Estimates for ideal, clean interfaces

Calculations on Cmcm ScGe<sub>2</sub>(010) on C2/c BiO<sub>2</sub>(100) with surrogate r²SCAN+rVV10 (remark: this method failed a lab check: work of separation) yield a work of separation of 4.6 J/m².

Calculations on R-3m Ti<sub>5</sub>Al<sub>2</sub>C<sub>3</sub>(0001) on R-3m PtCoO<sub>2</sub>(0001) with surrogate r²SCAN+rVV10 yield a work of separation of 7.01 J/m².

Calculations on Fm-3m Pd(100) on P6<sub>3</sub>/mmc Ti<sub>3</sub>AlC<sub>2</sub>(0001) with surrogate r²SCAN+rVV10 yield a work of separation of 5.78 J/m².

With surrogate r²SCAN+rVV10, we obtain for P4/mmm TiAl(001) on Pnma Sr<sub>2</sub>Sn(001) (remark: this method failed a lab check: work of separation) a work of separation of 1.74 J/m².

Calculations on P63/mmc Tc(0001) on R-3m Ti8C5(01-15) with surrogate r²SCAN+rVV10 yield a work of separation of 3.92 J/m².

With surrogate r²SCAN+rVV10, we obtain for Fm-3m Pt(100) on P4/mmm FeNi(100) a work of separation of 5.33 J/m².

With surrogate r²SCAN+rVV10, we obtain for P63/mmc Ru(0001) on P21/c Pd7Se2(10-1) a work of separation of 3.5 J/m².

With surrogate r²SCAN+rVV10, we obtain for the Ta(110)/IrO<sub>2</sub>(110) interface (remark: this method has passed no lab check, and failed one on pairs that react) a work of separation of 4.99 J/m².

With surrogate r²SCAN+rVV10, we obtain for I4/mmm VNi3(101) on R-3m GaGeTe(0001) (remark: this method failed a lab check: work of separation) a work of separation of 1.75 J/m².

With surrogate r²SCAN+rVV10, we obtain for P6<sub>3</sub>/mmc AuSn(0001) on Pm-3m Pd<sub>3</sub>Sn(111) a work of separation of 2.19 J/m².

Calculations on Pb(111) on Ca-ended CaZrO3(010) (orthorhombic perovskite structure) with surrogate r²SCAN+rVV10 (remark: this method failed a lab check: a work of adhesion's change between two substrates) yield a work of separation of 0.56 J/m².

With surrogate r²SCAN+rVV10, we obtain for Pm-3m TiRu(110) on Fm-3m NdS(100) a work of separation of 2.15 J/m².

Calculations on the Hf(0001)/V-terminated V<sub>2</sub>AlC(0001) interface with surrogate r²SCAN+rVV10 (remark: this method has passed no lab check, and failed one on pairs that react) yield a work of separation of 4.46 J/m².

With surrogate r²SCAN+rVV10, we obtain for Pm-3m HoHg(110) on F-43m ZnTe(110) (remark: this method failed a lab check: work of separation) a work of separation of 1.33 J/m².

With surrogate r²SCAN+rVV10, we obtain for Im-3m Nb(100) on Fm-3m PbTe(110) (remark: this method failed a lab check: work of separation) a work of separation of 2.08 J/m².

With surrogate r²SCAN+rVV10, we obtain for R-3c Ni<sub>3</sub>C(11-23) on I4/mmm Dy<sub>2</sub>O<sub>2</sub>Te(102) (remark: this method failed a lab check: work of separation) a work of separation of 1.64 J/m².

With surrogate r²SCAN+rVV10, we obtain for P6/mmm ScB<sub>2</sub>(10-11) on Pbam Ca<sub>2</sub>SnO<sub>4</sub>(010) (remark: this method failed a lab check: work of separation) a work of separation of 2.64 J/m².

Calculations on I4/mcm Zr<sub>2</sub>Si(001) on Fd-3m ZrW<sub>2</sub>(111) with surrogate r²SCAN+rVV10 yield a work of separation of 4.81 J/m².

Calculations on Pm-3m SrMg(111) on P-3m1 Mg<sub>3</sub>Sb<sub>2</sub>(0001) with surrogate r²SCAN+rVV10 (remark: this method failed a lab check: work of separation) yield a work of separation of 1.29 J/m².

Calculations on P2/c Lu<sub>2</sub>WO<sub>6</sub>(101) on F-43m GaP(110) with surrogate r²SCAN+rVV10 yield a work of separation of 0.93 J/m².

With surrogate r²SCAN+rVV10, we obtain for I-42m Zr<sub>3</sub>GeO<sub>8</sub>(001) on P6<sub>3</sub>/mmc BN(0001) a work of separation of 0.38 J/m².

With surrogate r²SCAN+rVV10, we obtain for P4<sub>2</sub>/mnm RuO<sub>2</sub>(100) on Fd-3m YPt<sub>2</sub>(110) a work of separation of 3.09 J/m².

With surrogate r²SCAN+rVV10, we obtain for P6<sub>3</sub>/mmc Hf<sub>3</sub>Al<sub>3</sub>C<sub>5</sub>(0001) on Fd-3m LiZn(111) a work of separation of 1.89 J/m².

With surrogate r²SCAN+rVV10, we obtain for Ibam Ba2ZnAs2(010) on P-3m1 MgAl2C2(10-11) a work of separation of 0.67 J/m².